ML-r2SCAN+rVV10 and r2SCAN predicts that Hf7ZrSe8S8 (P3m1) has a largest thickness coupling k2 of 0.1 %.

ML-r2SCAN+U shifted to the HSE06 gap gives Mg2Zr4VNi2O13 (Cm) an onset of direct absorption at 10 per μm of 3.1 eV.

ML-r2SCAN+rVV10 predicts that RaS16Ti8 (P-3m1) has a daylight through a 10 nm film of 47 %.

ML-r2SCAN+rVV10 gives Bi2HgS2Se2 (R-3m) (T = 300 K) a frequency below which heat is carried (90%) of 91 cm-1.

ML-DD-RSH-CAM gives Bi on the As site (Bi_{As}) in AsBiSr3 (Pm-3m) (remark: further charges may be stable) a transition level below conduction band (+1/0) of 0.7 eV.

ML-r2SCAN meta-GGA gives MgPdSc (F-43m) a reflectance (450 nm) of 42 %.

ML-r2SCAN meta-GGA gives Al2MoNb (P4/mmm) a cohesive energy of 5.0 eV/atom.

ML-r2SCAN meta-GGA gives Ge11H12O7S (P2_1/m) a r2SCAN gap without the coupling of 2.9 eV.

ML-r2SCAN meta-GGA predicts that Sr6AlO5 (C2/c) has a Young's modulus of 92 GPa.

ML-r2SCAN meta-GGA predicts that Pt4TaZn3 (P4/mmm) has an interband ε2 (5 eV) of 9.

ML-r2SCAN meta-GGA gives BaF5Ga (P4/mmm) an estimated least direct gap of 6.7 eV.

ML-r2SCAN meta-GGA gives Co12Li2Mg6Ni2P11 (P-6m2) a unscreened plasma energy of free electrons of 2.2 eV.